KNbO3/CaHf0.75Ge0.25O3 on SrSnO3(001) by an ML model of a dielectric-dependent hybrid + SOC (remark: this method failed a lab check) -> electron barrier from the first layer into the second 3.2 eV
CaSnO3/BiScO3 on PbHfO3(001) by an ML model of a dielectric-dependent hybrid + SOC (remark: this method failed a lab check) -> electron barrier from the first layer into the second 0.5 eV
BaHf0.5Ti0.5O3/Ba0.5Sr0.5Zr0.75Sn0.25O3 on SrTiO3(001) by an ML model of a dielectric-dependent hybrid + SOC (remark: this method failed a lab check) -> electron barrier from the first layer into the second 1.4 eV
interface of Sr0.5Pb0.5SnO3 with Sr0.5Pb0.5Sn0.75Ge0.25O3, coherently strained to (001)-oriented SrTiO3 by an ML model of a dielectric-dependent hybrid + SOC (remark: this method failed a lab check) -> electron barrier from the first layer into the second -0.6 eV
interface of YGa0.25Lu0.75O3 with KTaO3, coherently strained to (001)-oriented KTaO3 by an ML model of a dielectric-dependent hybrid + SOC (remark: this method failed a lab check) -> electron barrier from the first layer into the second -2.6 eV
interface of Ba0.5Sr0.5TiO3 with LaScO3, coherently strained to (001)-oriented NaNbO3 by an ML model of a dielectric-dependent hybrid + SOC (remark: this method failed a lab check) -> electron barrier from the first layer into the second 2.7 eV
LaAl0.75Sc0.25O3/La0.5Bi0.5Al0.5Ga0.5O3 on PbHfO3(001) by an ML model of a dielectric-dependent hybrid + SOC (remark: this method failed a lab check) -> electron barrier from the first layer into the second -1.5 eV
interface of LaGa0.5Sc0.5O3 with Ba0.5Pb0.5SnO3, coherently strained to (001)-oriented Sr0.5Pb0.5ZrO3 by an ML model of a dielectric-dependent hybrid + SOC (remark: this method failed a lab check) -> electron barrier from the first layer into the second -3.4 eV
interface of β-(In0.125Ga0.875)2O3 with β-In2O3, coherently strained to (010)-oriented β-Al0.5In0.25Ga1.25O3 by an ML model of a dielectric-dependent hybrid + SOC (remark: this method failed a lab check) -> electron barrier from the first layer into the second -1.2 eV
interface of Ba0.5Pb0.5HfO3 with Ba0.5Sr0.5HfO3, coherently strained to (001)-oriented SrZrO3 by an ML model of a dielectric-dependent hybrid + SOC (remark: this method failed a lab check) -> electron barrier from the first layer into the second 1.0 eV
interface of β-AlGaO3 with β-(Al0.75In0.25)2O3, coherently strained to (−201)-oriented β-Al0.75In0.5Ga0.75O3 by an ML model of a dielectric-dependent hybrid + SOC (remark: this method failed a lab check) -> electron barrier from the first layer into the second 0.3 eV
interface of Sr0.5Pb0.5SnO3 with KTaO3, coherently strained to (001)-oriented Sr0.5Pb0.5Hf0.25Sn0.75O3 by an ML model of a dielectric-dependent hybrid + SOC (remark: this method failed a lab check) -> electron barrier from the first layer into the second -0.1 eV
CaSn0.25Ti0.75O3/CaHfO3 on LaGa0.25In0.75O3(001) by an ML model of a dielectric-dependent hybrid + SOC (remark: this method failed a lab check) -> electron barrier from the first layer into the second 2.4 eV
interface of PbTiO3 with LaAl0.25In0.75O3, coherently strained to (001)-oriented SrHf0.5Ge0.5O3 by an ML model of a dielectric-dependent hybrid + SOC (remark: this method failed a lab check) -> electron barrier from the first layer into the second 2.1 eV
interface of Sr0.5Ca0.5SnO3 with SrTiO3, coherently strained to (001)-oriented KTaO3 by an ML model of a dielectric-dependent hybrid + SOC (remark: this method failed a lab check) -> electron barrier from the first layer into the second -0.3 eV
PbHf0.75Ti0.25O3/NaSbO3 on KTaO3(001) by an ML model of a dielectric-dependent hybrid + SOC (remark: this method failed a lab check) -> electron barrier from the first layer into the second -1.8 eV
interface of β-Al1.25In0.5Ga0.25O3 with β-(Al0.625Ga0.375)2O3, coherently strained to (001)-oriented β-Ga2O3 by an ML model of a dielectric-dependent hybrid + SOC (remark: this method failed a lab check) -> electron barrier from the first layer into the second 0.6 eV
interface of AgSbO3 with KNb0.75Sb0.25O3, coherently strained to (001)-oriented SrTiO3 by an ML model of a dielectric-dependent hybrid + SOC (remark: this method failed a lab check) -> electron barrier from the first layer into the second 1.5 eV
interface of SrGeO3 with LaGa0.5In0.5O3, coherently strained to (001)-oriented PbSn0.5Ti0.5O3 by an ML model of a dielectric-dependent hybrid + SOC (remark: this method failed a lab check) -> electron barrier from the first layer into the second 3.0 eV
interface of K0.5Ag0.5NbO3 with NaSbO3, coherently strained to (001)-oriented SrTiO3 by an ML model of a dielectric-dependent hybrid + SOC (remark: this method failed a lab check) -> electron barrier from the first layer into the second -0.5 eV
β-Al0.25In0.5Ga1.25O3/β-Ga2O3 on β-Al2O3(010) by an ML model of a dielectric-dependent hybrid + SOC (remark: this method failed a lab check) -> electron barrier from the first layer into the second 0.4 eV
interface of LaAl0.5Sc0.5O3 with K0.5Na0.5NbO3, coherently strained to (001)-oriented PbSnO3 by an ML model of a dielectric-dependent hybrid + SOC (remark: this method failed a lab check) -> electron barrier from the first layer into the second -3.1 eV
interface of NaSbO3 with Ba0.5Pb0.5Hf0.75Sn0.25O3, coherently strained to (001)-oriented SrTiO3 by an ML model of a dielectric-dependent hybrid + SOC (remark: this method failed a lab check) -> electron barrier from the first layer into the second 2.1 eV
NaTaO3/KTaO3 on PbTiO3(001) by an ML model of a dielectric-dependent hybrid + SOC (remark: this method failed a lab check) -> electron barrier from the first layer into the second -0.5 eV